compound  functional  remark  mass per unit volume [g/cm^3]
non-crystalline Sb₀.₃₂Te₀.₂₆Ag₀.₂₂S₀.₂  ML-r2SCAN+rVV10  a learned potential made the glass  6.05
non-crystalline silicon boron calcium aluminum oxynitride (Si₀.₄₁B₀.₂₆Ca₀.₁₈Al₀.₁₅O₀.₉₁₁N₀.₄₆₉)  ML-r2SCAN+rVV10  a learned potential made the glass  2.62
non-crystalline tellurium boron aluminum oxynitride (Te₀.₈B₀.₁₁Al₀.₀₉O₀.₈₇₂N₀.₆₈₅)  ML-r2SCAN+rVV10  a learned potential made the glass  4.90
non-crystalline Al₀.₇Si₀.₂₃Ba₀.₀₇Ox  ML-r2SCAN+rVV10  a learned potential made the glass  3.13
amorphous Si20S70Se10  ML-r2SCAN+rVV10  a learned potential made the glass  2.18
non-crystalline tellurium boron oxynitride (Te₀.₇₁B₀.₂₉O₁.₀₀₆N₀.₅₆₆)  ML-r2SCAN+rVV10  a learned potential made the glass  4.76
non-crystalline silicon aluminum oxynitride (Si₀.₉Al₀.₁O₀.₈₇₆N₀.₇₁₆)  ML-r2SCAN+rVV10  a learned potential made the glass  2.74
non-crystalline Ga₀.₇₃As₀.₁₅Te₀.₁₂  ML-r2SCAN+rVV10  a learned potential made the glass  5.48
non-crystalline Ti₀.₉Sc₀.₁Ox  ML-r2SCAN+rVV10  a learned potential made the glass  3.93
non-crystalline Sn₀.₃₈In₀.₂₈La₀.₂₂Hf₀.₁₂Ox  ML-r2SCAN+rVV10  a learned potential made the glass  6.91
non-crystalline Ge₀.₃₉Se₀.₃₈Ga₀.₂₃  ML-r2SCAN+rVV10  a learned potential made the glass  4.98
a-Co₀.₆₃Hf₀.₁₄P₀.₁₃Si₀.₁  ML-DFT (r2SCAN)  a learned potential made the glass  9.38
non-crystalline Ta₀.₄Li₀.₃₉Zr₀.₂₁Ox  ML-r2SCAN+rVV10  a learned potential made the glass  6.17
amorphous Sb63Mg19Si18 oxide  ML-r2SCAN+rVV10  a learned potential made the glass  4.89
non-crystalline Se₀.₄₇S₀.₃₇Ag₀.₁₆  ML-r2SCAN+rVV10  a learned potential made the glass  4.42
non-crystalline Al₀.₈₃N₀.₁₂P₀.₀₅  ML-DFT (r2SCAN)  a learned potential made the glass  3.06
non-crystalline indium tin oxide (Sn/(In+Sn) = 0.5)  ML-r2SCAN+rVV10  a learned potential made the glass  6.74
amorphous La62Si38  ML-DFT (r2SCAN)  a learned potential made the glass  5.60
amorphous Al50Cu50 oxide  ML-r2SCAN+rVV10  a learned potential made the glass  4.18
non-crystalline Te₀.₃₇Sn₀.₂₄Se₀.₂As₀.₁₉  ML-r2SCAN+rVV10  a learned potential made the glass  5.52
non-crystalline Te₀.₅₂Ga₀.₂₆Ge₀.₂₂  ML-r2SCAN+rVV10  a learned potential made the glass  5.38
amorphous Sn74Ga17Ge9 oxide  ML-r2SCAN+rVV10  a learned potential made the glass  6.24
amorphous Zr42Cu41Ti17 oxide  ML-r2SCAN+rVV10  a learned potential made the glass  5.33
non-crystalline Mg₀.₄₃La₀.₃Hf₀.₂₇Ox  ML-r2SCAN+rVV10  a learned potential made the glass  6.23
non-crystalline Te₀.₄₄S₀.₃Ge₀.₂₆  ML-r2SCAN+rVV10  a learned potential made the glass  4.42
amorphous Al78Si22 oxynitride with 68% N  ML-r2SCAN+rVV10  a learned potential made the glass  3.11
non-crystalline Ta₀.₈₆Ti₀.₁₄Ox  ML-r2SCAN+rVV10  a learned potential made the glass  7.11
non-crystalline silicon yttrium boron oxynitride (Si₀.₄₄Y₀.₃₆B₀.₂O₁.₂₅₁N₀.₃₁₃)  ML-r2SCAN+rVV10  a learned potential made the glass  3.60
non-crystalline silicon calcium oxynitride (Si₀.₈₃Ca₀.₁₇O₁.₄₇₁N₀.₂₃₉)  ML-r2SCAN+rVV10  a learned potential made the glass  2.53
amorphous B51Nb40Zr9 oxide  ML-r2SCAN+rVV10  a learned potential made the glass  3.44
amorphous Si31Ge22Ni10Ti37  ML-r2SCAN+rVV10  a learned potential made the glass  5.21
a-Fe₀.₆₃B₀.₂₃Al₀.₁₄  ML-DFT (r2SCAN)  a learned potential made the glass  6.48